* Si₈H₁₅FCl₆O₄S (#2): ML-r2SCAN+rVV10 shifted to the HSE06 gap theoretical maximum power conversion efficiency of a 0.5 μm thick solar cell from direct absorption 0.0 %
* Rh(N₂H₄)(PO₄) (#56): ML-r2SCAN shifted to the HSE06 gap theoretical maximum power conversion efficiency of a 0.5 μm thick solar cell from direct absorption 0.2 %
* Ni₂PtTiO₆ (#146): ML-r2SCAN+U shifted to the HSE06 gap theoretical maximum power conversion efficiency of a 0.5 μm thick solar cell from direct absorption 4.0 %
* Sr₈Lu₇NbO₂₁ (#12): ML-r2SCAN shifted to the HSE06 gap theoretical maximum power conversion efficiency of a 0.5 μm thick solar cell from direct absorption 0.0 %
* ordered SrTe₀.₅S₀.₅ (#160): ML-r2SCAN+rVV10 shifted to the HSE06 gap theoretical maximum power conversion efficiency of a 0.5 μm thick solar cell from direct absorption 3.7 %
* Cd3AsCl3 (Pm): ML-r2SCAN+rVV10 shifted to the HSE06 gap theoretical maximum power conversion efficiency of a 0.5 μm thick solar cell from direct absorption 18.3 %
* LiSr4U3O12 (Im-3m): ML-r2SCAN+U shifted to the HSE06 gap theoretical maximum power conversion efficiency of a 0.5 μm thick solar cell from direct absorption 0.1 %
* ZnScGaO₄ (#95): ML-r2SCAN+rVV10 shifted to the HSE06 gap theoretical maximum power conversion efficiency of a 0.5 μm thick solar cell from direct absorption 0.0 %
* H14Ir2C15O7 (P2): ML-r2SCAN+rVV10 shifted to the HSE06 gap theoretical maximum power conversion efficiency of a 0.5 μm thick solar cell from direct absorption 3.7 %
* BaAu₂F₈ (#14): ML-r2SCAN shifted to the HSE06 gap theoretical maximum power conversion efficiency of a 0.5 μm thick solar cell from direct absorption 0.0 %
* Tl₂Be₃Cl₈ (#12): ML-r2SCAN shifted to the HSE06 gap with spin–orbit coupling theoretical maximum power conversion efficiency of a 0.5 μm thick solar cell from direct absorption 0.0 %
* Y2H2Br3F (P3m1): ML-r2SCAN+rVV10 shifted to the HSE06 gap theoretical maximum power conversion efficiency of a 0.5 μm thick solar cell from direct absorption 0.0 %
* C16H6AuPdF10N2 (P1): ML-r2SCAN+rVV10 shifted to the HSE06 gap theoretical maximum power conversion efficiency of a 0.5 μm thick solar cell from direct absorption 4.7 %
* Na₃MoH₈ (#121): ML-r2SCAN shifted to the HSE06 gap theoretical maximum power conversion efficiency of a 0.5 μm thick solar cell from direct absorption 0.9 %
* potassium yttrium carbonate (KY(CO₃)₂) (#148): ML-r2SCAN shifted to the HSE06 gap theoretical maximum power conversion efficiency of a 0.5 μm thick solar cell from direct absorption 0.0 %
* Nd₂SiO₄(CN₂) (#2): ML-r2SCAN shifted to the HSE06 gap theoretical maximum power conversion efficiency of a 0.5 μm thick solar cell from direct absorption 0.0 %
* Ta₉O₂₁(AsO₄) (#82): ML-r2SCAN shifted to the HSE06 gap theoretical maximum power conversion efficiency of a 0.5 μm thick solar cell from direct absorption 0.0 %
* ordered Ta₁.₅Nb₀.₅TiZnPb₄O₁₂ (#1): ML-r2SCAN shifted to the HSE06 gap theoretical maximum power conversion efficiency of a 0.5 μm thick solar cell from direct absorption 0.3 %
* AgInBr₄ (#112): ML-r2SCAN+rVV10 shifted to the HSE06 gap theoretical maximum power conversion efficiency of a 0.5 μm thick solar cell from direct absorption 1.8 %
* BaAl₃(PO₄)₃ (#74): ML-r2SCAN+U shifted to the HSE06 gap theoretical maximum power conversion efficiency of a 0.5 μm thick solar cell from direct absorption 0.2 %
* Na₂Cd₃Te₂ (#12): ML-r2SCAN shifted to the HSE06 gap with spin–orbit coupling theoretical maximum power conversion efficiency of a 0.5 μm thick solar cell from direct absorption 8.3 %
* Rb₃Sc(OH)₆ (#167): ML-r2SCAN shifted to the HSE06 gap theoretical maximum power conversion efficiency of a 0.5 μm thick solar cell from direct absorption 0.0 %
* La₃Lu₂Fe₃O₁₂ (#230): ML-r2SCAN shifted to the HSE06 gap theoretical maximum power conversion efficiency of a 0.5 μm thick solar cell from direct absorption 0.3 %
* FrPr(SO₄)₂ (#1): ML-r2SCAN shifted to the HSE06 gap theoretical maximum power conversion efficiency of a 0.5 μm thick solar cell from direct absorption 0.0 %